Surrogate-model predictions (not calculations)

[ML-DFT (r2SCAN)] SrAl3 (P63/mmc): magnetic moment = 0.00 μB/atom
[ML-r2SCAN+rVV10] Sb (0001)/TaB (111) (remark: this method failed a lab check): contact angle = 0 degrees
[ML-DFT (r2SCAN)] rhombohedral AgMoF6 (R-3): mean sound speed = 1.3 km/s
[ML-r2SCAN+U] Ca3Ir2O9 (R-3c): vibrational free energy (1000 K) = -231 meV/atom